Machine-learning estimates, not calculations

BaMoO3(100) [Pm-3m]/NbRu(101) [P4/mmm] stack; surrogate r2SCAN+rVV10; work of separation: 3.2 J/m²
Ni(001) bonded to B-terminated HfB2(0001); surrogate r2SCAN+rVV10 (remark: this method has passed no lab check, and failed one on pairs that react); work of separation: 5.43 J/m²
RuB2(001) [Pmmn]/Nb2O5(100) [C2/c] stack; surrogate r2SCAN+rVV10 (remark: this method failed a lab check: work of separation); work of separation: 1.85 J/m²
Fe(110) bonded to ZnGa2O4(001); surrogate r2SCAN+rVV10 (remark: this method failed a lab check: a work of adhesion's change between two substrates); work of separation: 1.7 J/m²
V(110) [Im-3m]/BN(100) [F-43m] stack; surrogate r2SCAN+rVV10 (remark: this method failed a lab check: work of separation); work of separation: 5.09 J/m²
RuO2(101) [P4_2/mnm]/Ag2GeO3(010) [P2_12_12_1] stack; surrogate r2SCAN+rVV10 (remark: this method failed a lab check: work of separation); work of separation: 1.7 J/m²
Fm-3m ZrC(100) on Pm-3m CoGa(111); surrogate r2SCAN+rVV10; work of separation: 3.66 J/m²
P63/mmc Ta2AlC(0001) on Fm-3m PtIn2(110); surrogate r2SCAN+rVV10; work of separation: 3.64 J/m²
P21/c Ag2SiS3(001) on I-42m Ag2BaGeS4(001); surrogate r2SCAN+rVV10; work of separation: 0.58 J/m²
GeSb2Te4(0001) [R-3m]/CaAgAs(0001) [P-62m] stack; surrogate r2SCAN+rVV10; work of separation: 0.58 J/m²
Pm-3m NiAl(110) on R-3c TeO3(01-12); surrogate r2SCAN+rVV10 (remark: this method failed a lab check: work of separation); work of separation: 4.66 J/m²
Fm-3m CaS(100) on F-43m BeTe(100); surrogate r2SCAN+rVV10; work of separation: 0.94 J/m²
CaZnF4(001) [I4_1/a]/YTaO4(001) [P2/c] stack; surrogate r2SCAN+rVV10; work of separation: 2.1 J/m²
P43212 ZnP2(001) on I4/mcm Ba3SiO5(001); surrogate r2SCAN+rVV10; work of separation: 1.01 J/m²
IrO2(110) [P4_2/mnm]/Li3Sb(110) [Fm-3m] stack; surrogate r2SCAN+rVV10 (remark: this method failed a lab check: work of separation); work of separation: 3.03 J/m²
MoC(10-10) [P-6m2]/Y5Si3(0001) [P6_3/mcm] stack; surrogate r2SCAN+rVV10; work of separation: 3.18 J/m²